Machine-learning estimates, not calculations

Formula	Space group	Case	Theory	Result
baddeleyite-type hafnium dioxide	-	complex of a lutetium-on-hafnium substitution and the sodium interstitial	ML-estimated hybrid DFT (HSE06)	binding energy (positive if they attract) (Lu_Hf(-1) + Na_i(+1) → Lu_Hf–Na_i(0)) 0.33 eV
ordered crystalline indium gallium zinc oxide	P2/m, monoclinic	arsenic hopping between interstitial positions, net charge +5	ML-estimated hybrid DFT (HSE06)	migration barrier 1.96 eV